Estimated by a model fitted to DFT

SiC (F-43m), diffusing Ru interstitials in the +4 charge state, 3C
functional: ML-r2SCAN
migration energy: 3.37 eV

wurtzite aluminum nitride (P63mc, no. 186), diffusion of interstitial vanadium, charge state +1
functional: surrogate r2SCAN meta-GGA
migration barrier: 2.49 eV

C, diffusing Ag interstitials in charge state +1, diamond-cubic
functional: estimated r2SCAN
energy barrier for diffusion (excluding formation): 2.38 eV

ZrO2, Ti_Zr-V_Zr pair in charge state -4, tetragonal
functional: estimated r2SCAN
migration barrier: 2.95 eV